Task: estimate the ML-HSE06 result for K2WO4 [C2/m].
Answer: sub-gap reflectivity R 0.051

Q: What does ML-r²SCAN give for cubic RuSeO [P2<sub>1</sub>3]?
A: The sub-gap reflectivity R is 0.37.

Q: What does ML-HSE06 give for triclinic FeGe(ScO<sub>3</sub>)<sub>2</sub> [P-1]?
A: The sub-gap reflectivity R is 0.12.

Task: estimate the ML-r2SCAN and r2SCAN+rVV10 result for orthorhombic RbHg<sub>2</sub>(SO<sub>3</sub>)Cl<sub>3</sub> [Cmc2<sub>1</sub>].
Answer: sub-gap reflectivity R 0.08

Task: estimate the ML-r²SCAN result for tetragonal CuAl<sub>2</sub>PSe<sub>2</sub> [I-4m2].
Answer: sub-gap reflectivity R 0.21

Q: What does ML-r2SCAN and r2SCAN+rVV10 give for rhombohedral RbLuSe<sub>2</sub> [R-3m]?
A: The sub-gap reflectivity R is 0.15.

Q: What does ML-HSE06 give for monoclinic Pb<sub>3</sub>SeI<sub>3</sub>Br [P2<sub>1</sub>/m]?
A: The sub-gap reflectivity R is 0.19.

Task: estimate the ML-PBEsol+U result for monoclinic MnSiO<sub>4</sub> [P2<sub>1</sub>/c].
Answer: sub-gap reflectivity R 0.21

Task: estimate the ML-HSE06 result for Sr2MnSn2O8 [C2/m].
Answer: sub-gap reflectivity R 0.10

Q: What does ML-HSE06 give for BiAl3Te6 [P21/c]?
A: The sub-gap reflectivity R is 0.24.

Task: estimate the ML-HSE06 result for Ba3GeSe4 [Pmn21].
Answer: sub-gap reflectivity R 0.16

Q: What does ML-r2SCAN+U and HSE06 give for orthorhombic BeCoSnO<sub>4</sub> [Imma]?
A: The sub-gap reflectivity R is 0.10.